Learned estimates of DFT results for real and hypothetical materials (not calculations).

When HfPtPdIn [F-43m] is calculated with ML-r²SCAN, the volume-normalised absorption cross-section of a small spherical particle in water over 400–700 nm is 20 μm²/μm³.